| crystal | space group | case | functional | remark | result |
|---|---|---|---|---|---|
| Zr2Cu2Ni7Bi7Ir7O47 | P42nm | - | ML-r2SCAN | - | ratio of bulk to shear moduli (K/G) 2.23 |
| AuAl2Se3I | P1 | - | ML-HSE06 | - | magnetic moment 0.000 μ_B/atom |
| Rh2Sb/GaN(0001) | - | - | ML-r²SCAN with HSE06 band edges | this method failed a lab check | φBp 2.36 eV |
| Os2ZnSiSeS3 | P-1 | evaluated at temperature T = 300 K | ML-r2SCAN | - | CV/V 2.13 MJ/(m³ K) |
| Sm(SeO3)Cl | Pnma | - | ML-r²SCAN shifted to the HSE06 gap | - | energy at which direct absorption first reaches 10 per micrometre 6.29 eV |
| Ru2TiPb | Fm-3m | - | ML-r2SCAN | - | Young's modulus (Y) 254 GPa |
| ZrPd2 | P63mc | - | ML-r²SCAN+rVV10 | - | Debye temperature (ΘD) 241 K |
| RbLaP4O12 | C2/c | - | ML-r2SCAN | - | E_coh 5.58 eV per atom |